Within ML-r2SCAN+rVV10 shifted to the HSE06 gap, AgHCl4 (I4/mcm) is found to have a refractive index at 589 nm (across c) of 2.06.
Within ML-r2SCAN+rVV10 shifted to the HSE06 gap, Ba8P5H (I-4) is found to have a refractive index at 589 nm (across c) of 3.52.
PbRb2Te3O12 (R-3m) was studied in ML-r2SCAN shifted to the HSE06 gap, where its refractive index at 589 nm (across c) equals 1.92.
FrICl6 (R-3m) was studied in ML-r2SCAN+rVV10 shifted to the HSE06 gap, where its refractive index at 589 nm (across c) equals 2.43.
Within ML-r2SCAN+rVV10 shifted to the HSE06 gap, Fr2K5O2Cl3 (I4/mmm) is found to have a refractive index at 589 nm (across c) of 1.71.
Within ML-r2SCAN shifted to the HSE06 gap, Zn2AsCl (I-42d) is found to have a refractive index at 589 nm (across c) of 2.68.
Ni2K3O6 (R-3c) was studied in ML-r2SCAN+U shifted to the HSE06 gap, where its refractive index at 589 nm (across c) equals 2.42.
HgGa2Se4 (I-4) was studied in ML-r2SCAN+rVV10 shifted to the HSE06 gap, where its refractive index at 589 nm (across c) equals 3.05.
Within ML-r2SCAN shifted to the HSE06 gap, Y4Cr2H8Se5 (R-3m) is found to have a refractive index at 589 nm (across c) of 3.18.
Within ML-r2SCAN shifted to the HSE06 gap, PdKFrF6 (P3m1) is found to have a refractive index at 589 nm (across c) of 1.64.
Within ML-r2SCAN+U shifted to the HSE06 gap, V5P6SeO24 (R3) is found to have a refractive index at 589 nm (across c) of 1.80.
Within ML-r2SCAN shifted to the HSE06 gap, SnCr2ZnO6 (R3) is found to have a refractive index at 589 nm (across c) of 2.17.
Within ML-r2SCAN+rVV10 shifted to the HSE06 gap, Ba4N2BrF (R-3m) is found to have a refractive index at 589 nm (across c) of 2.42.
Within ML-r2SCAN shifted to the HSE06 gap, RuZrO4 (I41md) is found to have a refractive index at 589 nm (across c) of 3.29.
Within ML-r2SCAN shifted to the HSE06 gap, Mg3Te2S (P3m1) is found to have a refractive index at 589 nm (across c) of 2.31.
Within ML-r2SCAN+rVV10 shifted to the HSE06 gap, MnSi2S6 (P-3m1) is found to have a refractive index at 589 nm (across c) of 4.04.
Within ML-r2SCAN+rVV10 shifted to the HSE06 gap, TaRb2PoH5 (I4mm) is found to have a refractive index at 589 nm (across c) of 2.42.
Zn2SbCl (P-4m2) was studied in ML-r2SCAN shifted to the HSE06 gap, where its refractive index at 589 nm (across c) equals 3.01.
Within ML-r2SCAN shifted to the HSE06 gap, Ag2GaNdSe4 (I41md) is found to have a refractive index at 589 nm (across c) of 3.26.
Within ML-r2SCAN shifted to the HSE06 gap, GaAuS2 (I-42d) is found to have a refractive index at 589 nm (across c) of 2.97.
CdZn2O3 (P-3m1) was studied in ML-r2SCAN shifted to the HSE06 gap, where its refractive index at 589 nm (across c) equals 2.27.
NH4AgMoS4 (I-4) was studied in ML-r2SCAN+rVV10 shifted to the HSE06 gap, where its refractive index at 589 nm (across c) equals 3.14.
Within ML-r2SCAN+U+rVV10 shifted to the HSE06 gap, WRb2OCl5 (I4mm) is found to have a refractive index at 589 nm (across c) of 1.90.
AgLaSe2 (I41md) was studied in ML-r2SCAN shifted to the HSE06 gap, where its refractive index at 589 nm (across c) equals 3.15.